a film of cubic NiSi<sub>2</sub>(110) on tetragonal CdZnTe<sub>2</sub>(100) [zincblende (110)] was studied in ML-r2SCAN+rVV10 (remark: this method failed a lab check), where its work of separation equals 0.71 J/m².
Within ML-r2SCAN+rVV10, a film of cubic ThP(100) on orthorhombic Bi<sub>2</sub>Al<sub>4</sub>O<sub>9</sub>(010) (remark: this method failed a lab check) is found to have a work of separation of 1.26 J/m².
Within ML-r2SCAN+rVV10, R-3m GeSb2Te4(0001) on Pmc21 InAlAs2(010) [wurtzite (10-10)] (remark: this method failed a lab check) is found to have a work of separation of 0.34 J/m².
P3121 GaPO4(0001) on R-3c InF3(0001), fit 3 was studied in ML-r2SCAN+rVV10 (remark: this method failed a lab check), where its work of separation equals 1.96 J/m².
Within ML-r2SCAN+rVV10, a film of InSe(0001) [P6<sub>3</sub>/mmc] on trigonal SiO<sub>2</sub>(01-11) (remark: this method failed a lab check) is found to have a work of separation of 0.31 J/m².
a film of hexagonal Co(10-11) on tetragonal SnO<sub>2</sub>(110) was studied in ML-r2SCAN+rVV10 (remark: this method failed a lab check), where its work of separation equals 1.97 J/m².
Within ML-r2SCAN+rVV10, a film of cubic LiCl(100) on trigonal Pr<sub>2</sub>O<sub>3</sub>(01-11) (remark: this method failed a lab check) is found to have a work of separation of 0.67 J/m².
Within ML-r2SCAN+rVV10, a film of tetragonal RuO<sub>2</sub>(110) on cubic FeSi(100) (remark: this method failed a lab check) is found to have a work of separation of 2.73 J/m².
Within ML-r2SCAN+rVV10, a film of tetragonal KN<sub>3</sub>(112) on hexagonal BaAl<sub>2</sub>O<sub>4</sub>(0001) (remark: this method failed a lab check) is found to have a work of separation of 1.02 J/m².
Within ML-r2SCAN+rVV10, a film of HfO<sub>2</sub>(001) [Pbca] on tetragonal TbPO<sub>4</sub>(100) (remark: this method failed a lab check) is found to have a work of separation of 1.86 J/m².
a film of monoclinic BiVO<sub>4</sub>(010) on cubic Li<sub>2</sub>S(110) was studied in ML-r2SCAN+rVV10 (remark: this method failed a lab check), where its work of separation equals 0.90 J/m².
Within ML-r2SCAN+rVV10, P6322 Ni3N(0001) on I-4m2 KGa3(110) (remark: this method failed a lab check) is found to have a work of separation of 2.60 J/m².
a film of orthorhombic Ca<sub>3</sub>VN<sub>3</sub>(001) on orthorhombic MoO<sub>3</sub>(100) was studied in ML-r2SCAN+rVV10 (remark: this method failed a lab check), where its work of separation equals 1.79 J/m².
Pmn21 Cu2ZnSiS4(010) on Cm ScAl3N4(010) [wurtzite (11-20)] was studied in ML-r2SCAN+rVV10 (remark: this method failed a lab check), where its work of separation equals 0.91 J/m².
Within ML-r2SCAN+rVV10, Fddd Ag2SO4(011) on I4/mmm Ba2ZnN2(001) (remark: this method failed a lab check) is found to have a work of separation of 1.35 J/m².
a film of tetragonal CaZnF<sub>4</sub>(001) on hexagonal MgTe(10-10) was studied in ML-r2SCAN+rVV10 (remark: this method failed a lab check), where its work of separation equals 0.87 J/m².